{"compound": "ZnSiAsP", "space_group": "No. 9", "system": "P antisite on the Si site (P_Si)", "method": "ML-r2SCAN+rVV10 with HSE06 band edges", "remark": "further charges may be stable", "acceptor ionization energy (0/-1) [eV]": 1.70}
{"compound": "Cu2ZnSiSe2S2", "space_group": "C2", "system": "Al on Si's site", "method": "ML-r2SCAN with HSE06 band edges", "remark": "further charges may be stable", "acceptor ionization energy (0/-1) [eV]": 0.09}
{"compound": "Ag2CdO4", "space_group": "No. 88", "system": "O-site C (C_O)", "method": "ML-HSE06", "remark": "further charges may be stable", "acceptor ionization energy (0/-1) [eV]": 2.02}
{"compound": "YScO3", "space_group": "No. 185", "system": "Sc-site Mg (Mg_Sc)", "method": "ML-HSE06", "remark": "further charges may be stable", "acceptor ionization energy (0/-1) [eV]": 0.77}
{"compound": "Cu2BeGeSe4", "space_group": "No. 31", "system": "Be-site Cr (Cr_Be)", "method": "ML-r2SCAN with HSE06 band edges", "remark": "further charges may be stable", "acceptor ionization energy (0/-1) [eV]": 0.88}
{"compound": "CuBOS", "space_group": "I212121", "system": "S vacancy", "method": "ML-DD-RSH-CAM", "remark": "further charges may be stable", "acceptor ionization energy (0/-1) [eV]": 2.31}
{"compound": "MgCAsP", "space_group": "C2", "system": "As vacancy", "method": "ML-r2SCAN+rVV10 with HSE06 band edges", "remark": "further charges may be stable", "acceptor ionization energy (0/-1) [eV]": 1.08}
{"compound": "NaZnSb", "space_group": "P63/mmc", "system": "C on Sb's site", "method": "ML-DD-RSH-CAM", "remark": "further charges may be stable", "acceptor ionization energy (0/-1) [eV]": 0.06}
{"compound": "MgCN2", "space_group": "No. 166", "system": "N-site Se (Se_N)", "method": "ML-r2SCAN with HSE06 band edges", "remark": "further charges may be stable", "acceptor ionization energy (0/-1) [eV]": 3.07}
{"compound": "CuHg2GaP4", "space_group": "No. 82", "system": "Cu antisite on the Hg site (Cu_Hg)", "method": "ML-DD-RSH-CAM", "remark": "further charges may be stable", "acceptor ionization energy (0/-1) [eV]": 0.02}
{"compound": "Ba3As14", "space_group": "P21/c", "system": "V on As's site", "method": "ML-HSE06", "remark": "further charges may be stable", "acceptor ionization energy (0/-1) [eV]": 1.06}
{"compound": "AlPS4", "space_group": "No. 112", "system": "S-site Cl (Cl_S)", "method": "ML-r2SCAN+rVV10 with HSE06 band edges", "remark": "further charges may be stable", "acceptor ionization energy (0/-1) [eV]": 2.00}
{"compound": "Sr6CaZr(BO3)6", "space_group": "No. 148", "system": "O-site N (N_O)", "method": "ML-HSE06", "remark": "further charges may be stable", "acceptor ionization energy (0/-1) [eV]": 2.22}
{"compound": "SiC", "space_group": "P63mc", "system": "B on C's site", "method": "ML-r2SCAN with HSE06 band edges", "remark": "further charges may be stable", "acceptor ionization energy (0/-1) [eV]": 0.87}
{"compound": "OsSi4As4", "space_group": "No. 1", "system": "As-site Mo (Mo_As)", "method": "ML-HSE06", "remark": "further charges may be stable", "acceptor ionization energy (0/-1) [eV]": 1.17}
{"compound": "SiAsTe3", "space_group": "No. 148", "system": "Te-site N (N_Te)", "method": "ML-HSE06", "remark": "further charges may be stable", "acceptor ionization energy (0/-1) [eV]": 0.00}